formula; space group; method; lightness (L*)
hexagonal AuRh₂Cu₂ZnMg₂; P6₃/mmc; ML-r²SCAN; 80.6
tetragonal Cu₃Cd₁₆Mg₃Dy₂Sr₃Ge₆; P4/nmm; ML-r²SCAN; 81.9
LaCr4Se8; R-3m; ML-r²SCAN; 62.6
LaCo2RuGa4; R-3m; ML-r²SCAN; 75.4
orthorhombic SnIn₂Ba; Cmcm; ML-r²SCAN; 80.1
tetragonal Cu₂GaZn₄Al₂Mg₁₅; P-4m2; ML-r²SCAN; 92.2
monoclinic BiIn₆Rh; C2/m; ML-r²SCAN; 86.5
orthorhombic Cd₂Ca₃Ge₃; Cmcm; ML-r²SCAN; 77.8
monoclinic Co₂CaP₂; P2; ML-r²SCAN; 75.5
Ta2Cr3; P4/mmm; ML-r²SCAN; 79.9
rhombohedral AmLi₄Sb₂; R-3m; ML-r²SCAN; 63.0
Ba2Au4Ge3Sb; P-4m2; ML-r²SCAN; 74.8
orthorhombic Cu₄₀Ga₆Zn₄Al₂Si₃; Pmm2; ML-r²SCAN; 81.5
Eu4Nb3CrO12; Im-3m; ML-r²SCAN+U; 45.2
ZrIrPdGa; I-4m2; ML-r²SCAN; 78.2
orthorhombic PdBaSb₃; Cmcm; ML-r²SCAN+rVV10; 76.8
cubic Zn₂Ca₆Ba₃; Im-3m; ML-r²SCAN; 83.6
tetragonal Au₉Zr₂La; P4/mmm; ML-r²SCAN; 74.8
tetragonal Rh₅AuTa₆; P4₂/m; ML-r²SCAN; 80.3
V6AlP2; P-62m; ML-r²SCAN; 80.1
Sc2Zr3Ag4; P21/c; ML-r²SCAN; 79.6
orthorhombic GaCo₅Zr₂; Pbam; ML-r²SCAN; 80.9
orthorhombic MgRhP; Pnma; ML-r²SCAN; 70.7
monoclinic RuPd₂Cu₂Zn₄Nb₁₄; Pm; ML-r²SCAN; 82.0
tetragonal RhPtLaSbAs; P4/nmm; ML-r²SCAN; 73.5
tetragonal LaNiMo₇As₂Ir; I4/mmm; ML-r²SCAN; 80.7
monoclinic In₈AuPd₃; C2/m; ML-r²SCAN; 86.8
hexagonal In₃V₆Y₂; P-62m; ML-r²SCAN; 77.3
monoclinic MgZrSi₂NiRh₃; C2/m; ML-r²SCAN; 77.7
monoclinic Sc₃Te₄In₂; C2/m; ML-r²SCAN; 69.8
Ba2FeNbS6; Fm-3m; ML-r²SCAN+U; 66.4
tetragonal Sc₂YGeN; P4/mmm; ML-r²SCAN; 65.3